Ba0.5Pb0.5Hf0.25Ti0.75O3/LaScO3 interface on a (001) PrScO3 substrate by an ML model of a dielectric-dependent hybrid with spin–orbit coupling (remark: this method failed a lab check) => barrier height for electrons going from Ba0.5Pb0.5Hf0.25Ti0.75O3 to LaScO3 2.8 eV
CaxPb1−xZrO3 (x = 0.5)/PbZrxTi1−xO3 (x = 0.25) interface on a (001) Ba0.5Sr0.5Zr0.75Hf0.25O3 substrate by an ML model of a dielectric-dependent hybrid with spin–orbit coupling (remark: this method failed a lab check) => barrier height for electrons going from Ca0.5Pb0.5ZrO3 to PbZr0.25Ti0.75O3 -1.9 eV
SrTiO3/BaxPb1−xTiO3 (x = 0.5) interface on a (001) AgNbO3 substrate by an ML model of a dielectric-dependent hybrid with spin–orbit coupling (remark: this method failed a lab check) => barrier height for electrons going from SrTiO3 to Ba0.5Pb0.5TiO3 -0.2 eV
β-Al1.25In0.25Ga0.5O3/β-Al0.5In0.25Ga1.25O3 interface on a (−201) β-Al1.25Ga0.75O3 substrate by an ML model of a dielectric-dependent hybrid with spin–orbit coupling (remark: this method failed a lab check) => barrier height for electrons going from β-Al1.25In0.25Ga0.5O3 to β-Al0.5In0.25Ga1.25O3 -0.5 eV
β-Al0.5Ga1.5O3/β-Al0.75In0.25GaO3 on β-AlGaO3(010) by an ML model of a dielectric-dependent hybrid with spin–orbit coupling (remark: this method failed a lab check) => barrier height for electrons going from β-Al0.5Ga1.5O3 to β-Al0.75In0.25GaO3 0.0 eV
PbTiO3/BaTiO3 on Ba0.5Pb0.5TiO3(001) by an ML model of a dielectric-dependent hybrid with spin–orbit coupling (remark: this method failed a lab check) => barrier height for electrons going from PbTiO3 to BaTiO3 0.0 eV
β-(AlxGa1−x)2O3 (x = 0.25)/β-Al0.25In0.25Ga1.5O3 interface on a (001) β-Al0.75Ga1.25O3 substrate by an ML model of a dielectric-dependent hybrid with spin–orbit coupling (remark: this method failed a lab check) => barrier height for electrons going from β-Al0.5Ga1.5O3 to β-Al0.25In0.25Ga1.5O3 -0.4 eV
β-(AlxGa1−x)2O3 (x = 0.125)/β-Ga2O3 interface on a (001) β-AlIn0.5Ga0.5O3 substrate by an ML model of a dielectric-dependent hybrid with spin–orbit coupling (remark: this method failed a lab check) => barrier height for electrons going from β-Al0.25Ga1.75O3 to β-Ga2O3 -0.2 eV
PbHfO3/BaxPb1−xZrO3 (x = 0.5) interface on a (001) LaGaO3 substrate by an ML model of a dielectric-dependent hybrid with spin–orbit coupling (remark: this method failed a lab check) => barrier height for electrons going from PbHfO3 to Ba0.5Pb0.5ZrO3 0.6 eV
LaScO3/NaTaO3 on NdGaO3(001) by an ML model of a dielectric-dependent hybrid with spin–orbit coupling (remark: this method failed a lab check) => barrier height for electrons going from LaScO3 to NaTaO3 -2.2 eV
KTaxSb1−xO3 (x = 0.5)/LaGaO3 interface on a (001) GdScO3 substrate by an ML model of a dielectric-dependent hybrid with spin–orbit coupling (remark: this method failed a lab check) => barrier height for electrons going from KTa0.5Sb0.5O3 to LaGaO3 0.9 eV
β-Al0.25In0.5Ga1.25O3/β-AlxIn1−xGaO3 (x = 0.5) interface on a (010) β-Al0.75Ga1.25O3 substrate by an ML model of a dielectric-dependent hybrid with spin–orbit coupling (remark: this method failed a lab check) => barrier height for electrons going from β-Al0.25In0.5Ga1.25O3 to β-Al0.5In0.5GaO3 0.2 eV
PbZrxGe1−xO3 (x = 0.75)/SrxCa1−xZrO3 (x = 0.5) interface on a (001) LaScO3 substrate by an ML model of a dielectric-dependent hybrid with spin–orbit coupling (remark: this method failed a lab check) => barrier height for electrons going from PbZr0.75Ge0.25O3 to Sr0.5Ca0.5ZrO3 1.4 eV
β-AlInxGa1−xO3 (x = 0.5)/β-Al1.5In0.25Ga0.25O3 interface on a (001) β-AlIn0.25Ga0.75O3 substrate by an ML model of a dielectric-dependent hybrid with spin–orbit coupling (remark: this method failed a lab check) => barrier height for electrons going from β-AlIn0.5Ga0.5O3 to β-Al1.5In0.25Ga0.25O3 0.8 eV
Sr0.5Ca0.5TiO3/AgTa0.25Nb0.75O3 on CaGeO3(001) by an ML model of a dielectric-dependent hybrid with spin–orbit coupling (remark: this method failed a lab check) => barrier height for electrons going from Sr0.5Ca0.5TiO3 to AgTa0.25Nb0.75O3 -0.7 eV
SrTiO3/LaAl0.5Sc0.5O3 on LuScO3(001) by an ML model of a dielectric-dependent hybrid with spin–orbit coupling (remark: this method failed a lab check) => barrier height for electrons going from SrTiO3 to LaAl0.5Sc0.5O3 2.6 eV
PbZr0.25Sn0.75O3/LaScO3 on BaHf0.5Ge0.5O3(001) by an ML model of a dielectric-dependent hybrid with spin–orbit coupling (remark: this method failed a lab check) => barrier height for electrons going from PbZr0.25Sn0.75O3 to LaScO3 2.2 eV
KNbO3/LaAlO3 interface on a (001) LaAl0.25Sc0.75O3 substrate by an ML model of a dielectric-dependent hybrid with spin–orbit coupling (remark: this method failed a lab check) => barrier height for electrons going from KNbO3 to LaAlO3 2.4 eV
BaxCa1−xSnO3 (x = 0.5)/Ba0.5Pb0.5Hf0.5Ti0.5O3 interface on a (001) Ba0.5Pb0.5HfO3 substrate by an ML model of a dielectric-dependent hybrid with spin–orbit coupling (remark: this method failed a lab check) => barrier height for electrons going from Ba0.5Ca0.5SnO3 to Ba0.5Pb0.5Hf0.5Ti0.5O3 1.1 eV
BaZrxTi1−xO3 (x = 0.25)/SrxPb1−xHfO3 (x = 0.5) interface on a (001) LaAl0.5Y0.5O3 substrate by an ML model of a dielectric-dependent hybrid with spin–orbit coupling (remark: this method failed a lab check) => barrier height for electrons going from BaZr0.25Ti0.75O3 to Sr0.5Pb0.5HfO3 1.4 eV
β-(AlxIn1−x)2O3 (x = 0.75)/β-(InxGa1−x)2O3 (x = 0.125) interface on a (010) β-Al0.5Ga1.5O3 substrate by an ML model of a dielectric-dependent hybrid with spin–orbit coupling (remark: this method failed a lab check) => barrier height for electrons going from β-Al1.5In0.5O3 to β-In0.25Ga1.75O3 -1.1 eV
BaSnO3/SrHfO3 interface on a (001) LaAl0.25Sc0.75O3 substrate by an ML model of a dielectric-dependent hybrid with spin–orbit coupling (remark: this method failed a lab check) => barrier height for electrons going from BaSnO3 to SrHfO3 3.0 eV
β-Ga2O3/β-Al1.25Ga0.75O3 on β-Al1.5Ga0.5O3(010) by an ML model of a dielectric-dependent hybrid with spin–orbit coupling (remark: this method failed a lab check) => barrier height for electrons going from β-Ga2O3 to β-Al1.25Ga0.75O3 1.4 eV
β-Al1.25In0.25Ga0.5O3/β-AlInxGa1−xO3 (x = 0.25) interface on a (010) β-Ga2O3 substrate by an ML model of a dielectric-dependent hybrid with spin–orbit coupling (remark: this method failed a lab check) => barrier height for electrons going from β-Al1.25In0.25Ga0.5O3 to β-AlIn0.25Ga0.75O3 -0.1 eV
BiGaO3/Ba0.5Sr0.5Sn0.25Ti0.75O3 on KNbO3(001) by an ML model of a dielectric-dependent hybrid with spin–orbit coupling (remark: this method failed a lab check) => barrier height for electrons going from BiGaO3 to Ba0.5Sr0.5Sn0.25Ti0.75O3 -0.3 eV
BaSnO3/CaxPb1−xSnO3 (x = 0.5) interface on a (001) SrTiO3 substrate by an ML model of a dielectric-dependent hybrid with spin–orbit coupling (remark: this method failed a lab check) => barrier height for electrons going from BaSnO3 to Ca0.5Pb0.5SnO3 1.3 eV
Ba0.5Pb0.5Hf0.25Ti0.75O3/PbTiO3 interface on a (001) LaInO3 substrate by an ML model of a dielectric-dependent hybrid with spin–orbit coupling (remark: this method failed a lab check) => barrier height for electrons going from Ba0.5Pb0.5Hf0.25Ti0.75O3 to PbTiO3 0.0 eV
β-Al1.5Ga0.5O3/β-AlIn0.5Ga0.5O3 on β-Al1.5In0.25Ga0.25O3(010) by an ML model of a dielectric-dependent hybrid with spin–orbit coupling (remark: this method failed a lab check) => barrier height for electrons going from β-Al1.5Ga0.5O3 to β-AlIn0.5Ga0.5O3 -1.6 eV
β-(InxGa1−x)2O3 (x = 0.125)/β-(AlxGa1−x)2O3 (x = 0.75) interface on a (010) β-In0.5Ga1.5O3 substrate by an ML model of a dielectric-dependent hybrid with spin–orbit coupling (remark: this method failed a lab check) => barrier height for electrons going from β-In0.25Ga1.75O3 to β-Al1.5Ga0.5O3 1.5 eV
SrxPb1−xSnO3 (x = 0.5)/YLuO3 interface on a (001) AgNbO3 substrate by an ML model of a dielectric-dependent hybrid with spin–orbit coupling (remark: this method failed a lab check) => barrier height for electrons going from Sr0.5Pb0.5SnO3 to YLuO3 3.1 eV
KxNa1−xSbO3 (x = 0.5)/SrxPb1−xSnO3 (x = 0.5) interface on a (001) SrTiO3 substrate by an ML model of a dielectric-dependent hybrid with spin–orbit coupling (remark: this method failed a lab check) => barrier height for electrons going from K0.5Na0.5SbO3 to Sr0.5Pb0.5SnO3 2.3 eV
SrZrxTi1−xO3 (x = 0.5)/BaTixGe1−xO3 (x = 0.5) interface on a (001) NaNbO3 substrate by an ML model of a dielectric-dependent hybrid with spin–orbit coupling (remark: this method failed a lab check) => barrier height for electrons going from SrZr0.5Ti0.5O3 to BaTi0.5Ge0.5O3 0.1 eV